Approximate values from a learned model for real and hypothetical materials (not calculations).

crystal  space group  case  method  remark  result
In0.625Al0.375Sb/GaSb on GaSb(001)  -  -  ML-HSE06 + SOC  this method failed a lab check  valence band step from GaSb to In0.625Al0.375Sb 0.0 eV
crystalline Nb3HfC4 gate electrode on amorphous Al2O3, with 4.5 interfacial O atoms per nm²  -  -  ML-r²SCAN  a learned potential made the glass; this method failed a lab check  effective work function 4.1 eV
tetragonal TlNdMo2O8  #126  -  ML-r²SCAN  -  low-frequency dielectric constant 14
WO2Cl2 bilayer  -  -  ML-r2SCAN+rVV10  this method failed a lab check  reversible work of separation per unit interface area 0.22 J m-2
tetragonal PF5  #87  -  ML-r2SCAN+rVV10  -  shear modulus μ 10 GPa
tetragonal Co2ZnSiSe4  #82  temperature: 300  ML-r²SCAN  -  isotropic average of the lattice thermal conductivity tensor at 300 K without isotopic disorder (phonon Boltzmann equation, r2SCAN meta-GGA) 10 W/mK
Mo3Mn on amorphous Al2O3  -  -  ML-r²SCAN  a learned potential made the glass; this method failed a lab check  effective work function 4.0 eV
P4/mmm TiAl(110) on Pmc21 InGaN2(010) [wurtzite (10-10)]  -  -  ML-r2SCAN+rVV10 with HSE06 band edges  this method failed a lab check  n-SBH -0.2 eV